Estimated by a model fitted to DFT

{"formula": "HfO₄Zr", "sg": "Pc", "case": "Sc_Hf-Ga_Zr associate, modeled as an ordered alloy", "xc": "ML-HSE06 hybrid DFT", "binding energy (positive if they attract) (Ga_Zr(-3) + Sc_Hf(-1) → Ga_Zr–Sc_Hf(-4)) [eV]": -0.28}
{"formula": "2H-MoS2", "sg": "P63/mmc", "case": "Sb on Mo's site next to a vacancy of S", "xc": "ML-HSE06 hybrid DFT", "binding energy (positive if they attract) (Sb_Mo(-1) + v_S(-1) → Sb_Mo–v_S(-2)) [eV]": -0.04}
{"formula": "monoclinic Ga₂O₃", "case": "Feᵢ-Si_Ga associate", "xc": "ML-predicted HSE06 hybrid DFT", "binding energy (positive if they attract) (Fermi level at the host's own trapped hole's level) [eV]": -0.74}
{"formula": "bixbyite In2O3", "sg": "Ia-3", "case": "Ti on In's site next to interstitial Li", "xc": "ML-HSE06 hybrid DFT", "binding energy (positive if they attract) (between neutral defects) [eV]": -0.24}
{"formula": "cubic AsB", "case": "Ge_B-Cl_As associate", "xc": "ML-estimated HSE06 hybrid DFT", "binding energy (positive if they attract) (between neutral defects) [eV]": 0.91}
{"formula": "zinc-blende GaP", "case": "Gaᵢ-Mo_Ga associate", "xc": "estimated HSE06 hybrid DFT", "binding energy (positive if they attract) (Mo_Ga(-1) + Ga_i(+1) → Mo_Ga–Ga_i(0)) [eV]": 1.46}
{"formula": "4H-CSi", "case": "Lu_Si-B_Si associate", "xc": "estimated HSE06 hybrid DFT", "binding energy (positive if they attract) (between neutral defects) [eV]": 1.33}
{"formula": "HfSiO4", "sg": "I41/amd", "case": "vacancy of Hf next to interstitial Ni", "xc": "ML-predicted HSE06 hybrid DFT", "binding energy (positive if they attract) (Fermi level at the conduction band's bottom) [eV]": 0.24}
{"formula": "C", "sg": "Fd-3m", "case": "vanadium (V, which isn't a vacancy) on C's site next to interstitial K", "xc": "ML-predicted HSE06 hybrid DFT", "binding energy (positive if they attract) (vanadium_C(+1) + K_i(+1) → vanadium_C–K_i(+2)) [eV]": -0.39}
{"formula": "monoclinic HfO2", "sg": "P21/c", "case": "C on O's site next to Re on Hf's site", "xc": "ML-estimated HSE06 hybrid DFT", "binding energy (positive if they attract) (C_O(+4) + Re_Hf(+2) → C_O–Re_Hf(+6)) [eV]": -1.08}
{"formula": "N₂OSi₂", "sg": "Cmc2₁", "case": "P_Si-Ga_Si associate", "xc": "ML-estimated HSE06 hybrid DFT", "binding energy (positive if they attract) (Ga_Si(-1) + P_Si(-1) → Ga_Si–P_Si(-2)) [eV]": -0.31}
{"formula": "baddeleyite (O₂Zr)", "case": "Se_O-P_O associate", "xc": "estimated HSE06 hybrid DFT", "binding energy (positive if they attract) (P_O(-1) + Se_O(0) → P_O–Se_O(-1)) [eV]": 0.42}
{"formula": "zinc-blende InP", "sg": "F-43m", "case": "Li on In's site next to Se on P's site", "xc": "ML-predicted HSE06 hybrid DFT", "binding energy (positive if they attract) (Fermi level at the valence band's top) [eV]": 0.62}
{"formula": "α-quartz O₂Si", "sg": "P3₂21", "case": "N_O-Ca_Si associate", "xc": "estimated HSE06 hybrid DFT", "binding energy (positive if they attract) (between neutral defects) [eV]": 2.66}
{"formula": "θ-Al₂O₃", "case": "Liᵢ-Y_Al associate", "xc": "ML-HSE06 hybrid DFT", "binding energy (positive if they attract) (between neutral defects) [eV]": 0.36}
{"formula": "ZB AsGa", "case": "Cuᵢ-Si_Ga associate", "xc": "ML-estimated HSE06 hybrid DFT", "binding energy (positive if they attract) (Fermi level at mid-gap) [eV]": -0.24}